- body-centered cubic Nb, dilute Fe solute: ML-r2SCAN solution energy referenced to the solute's elemental chemical potential 0.38 eV
- Al2ZnO4 (Fd-3m), Al and Zn on each other's sites, charge: 0: ML-r2SCAN site-exchange energy for two neighboring atoms 0.87 eV
- Ca2Mo3Ge4 (Pnma): ML-r2SCAN plasma frequency ω_p 1.37 eV
- InxAl1−xSb (x = 0.1875)/AlxGa1−xSb (x = 0.625) interface, pseudomorphic on InAs(001): ML-HSE06+SOC (remark: this method failed a lab check) conduction band lineup (Al0.625Ga0.375Sb measured from In0.1875Al0.8125Sb) 0.03 eV
- Sc6MnCu5O13 (Immm), (123) face: ML-r²SCAN+U surface formation energy 1.03 J/m2
- SrSnO3/YLuO3 interface, pseudomorphic on Ba0.5Pb0.5Hf0.75Sn0.25O3(001): an ML model of a dielectric-dependent hybrid+SOC (remark: this method failed a lab check) valence band lineup (SrSnO3 measured from YLuO3) -1.02 eV
- Al2GaCo (P63/mmc): ML-r2SCAN plasma frequency ω_p 3.70 eV
- Hf2Ge2Rh (I4/mmm), (001) face: ML-r2SCAN surface formation energy 1.32 J/m2